Calculated results with some random noise added

W at a site normally held by Hf next to Ga at a site normally held by Hf in Hf0.5Zr0.5O2 in hafnia's polar orthorhombic form, with Hf and Zr in alternate (001) planes was studied in approximate HSE06 (remark: some electrons of Ga_Hf–W_Hf(-4) may be the host's own; some electrons of W_Hf(-3) may be the host's own; a level of Ga_Hf–W_Hf may be missing), where its energy lowering upon pairing, Ga_Hf(-1) + W_Hf(-3) → Ga_Hf–W_Hf(-4) equals -0.7 eV. Within approximate HSE06, a single F atom replacing O and Al substituting for Ti on neighbouring sites in rutile TiO2 (P42/mnm) (remark: sensitive to the host's soft mode) is found to have a 0/-1 level relative to the VBM of 2.72 eV. The Al_Hf-Sr_Hf pair in monoclinic HfO2 was studied in approximate HSE06 (remark: the host may rearrange around Al_Hf–Sr_Hf(+1); a lower state of Al_Hf–Sr_Hf(+1) may be missing; the host may rearrange around Al_Hf(+1); the host may rearrange around Sr_Hf(+2)), where its Fermi-level-dependent binding energy at the host's own trapped hole's level equals 0.25 eV. Hf in place of one Si atom in alpha-quartz SiO2 (P3221) was studied in approximate HSE06 (remark: at or just beyond a band edge in HSE06), where its 0/-1 thermodynamic level (from VBM) equals 7.95 eV.